{"compound": "KRbIn2F8", "space_group": "P-1", "method": "ML-DFT-r2SCAN", "high-frequency dielectric constant": 2.1}
{"compound": "RaC2S2O6F6", "space_group": "No. 15", "method": "ML-r²SCAN and r²SCAN+rVV10", "high-frequency dielectric constant": 2.2}
{"compound": "Ba3Sr3Sn2WO11", "space_group": "No. 2", "method": "ML-DFT-r2SCAN", "ε∞ (r2SCAN)": 4.7}
{"compound": "Ba7CdTa32O88", "space_group": "No. 149", "method": "ML-DFT-HSE06", "high-frequency dielectric constant": 3.9}
{"compound": "Tl4TiO4", "space_group": "C2", "method": "ML-r²SCAN and r²SCAN+rVV10", "high-frequency dielectric constant": 6.1}
{"compound": "Ag2S2O7", "space_group": "P-1", "method": "ML-DFT-r2SCAN", "high-frequency dielectric constant": 3.0}
{"compound": "Mn2Cr2P6O21", "space_group": "No. 9", "method": "ML-DFT-HSE06", "high-frequency dielectric constant": 3.2}
{"compound": "SmBi2O4Br", "space_group": "No. 123", "method": "ML-DFT-r2SCAN", "high-frequency dielectric constant": 5.4}